Estimates, from a fitted model

For each compound: ML-estimated melting point [kelvin]; ML-estimated volume per atom [Å³ per atom]; ML-estimated thermal conductivity λ [W/(cm K)]
Bi$_{2.97}$Sb$_{0.03}$Se$_4$: 980 29 0.056
CoBr3 (P63/m): 490 27 0.0130
Ca2NBr: 1700 20 0.0372
Zr$_{0.98}$B$_{0.02}$Zn$_2$: 1400 16.7 0.194
SbPbTe3: 830 33 0.0072
TlI3: 490 41 0.00444
Cu3Te: 1100 16.6 0.145
CeNa$_8$O$_6$: 1300 14.2 0.0356
PdAlSr: 1200 23 0.251
InCs$_3$S$_3$: 1000 36 0.0062
RbTe$_3$: 740 38 0.0080
AlCrO3: 2400 9.0 0.082
MnEuGeS$_4$: 1300 23 0.0144
NiSmCsSe$_3$: 1400 29 0.0085
Pd$_3$Ga$_5$: 1000 15.9 0.445
HfLi$_8$Te$_6$: 1200 24 0.0118
Cu$_6$Al$_{23}$Eu$_4$: 1300 18.1 0.283
FeSb: 1300 17.7 0.056
NiO$_2$: 1300 9.8 0.61
RbPd2Cl5: 650 26 0.0126
Cu$_2$SnSb$_2$Se$_6$: 820 25 0.0081
rhombohedral LuLiS$_2$ (R$\bar{3}$m, no. 166): 1900 19.7 0.0349
Cs3P: 750 43 0.00492
trigonal Rb$_3$Sb$_2$Cl$_9$ (P$\bar{3}$m1, no. 164): 810 32 0.0050
Ba$_2$BHN$_2$: 1300 18.8 0.0223
Ir$_2$Cu$_{11}$: 1200 12.2 0.56
Zr7Ga3 (P63mc): 1800 21 0.093
EuCdSiSe4: 1200 27 0.0108
ErHo$_2$As$_3$: 2600 24 0.0391
Mg$_3$LaAs$_3$: 1600 24 0.0324
K$_{0.4}$Cs$_{0.6}$Cl: 890 36 0.0106
Tm2Tl: 1600 27 0.090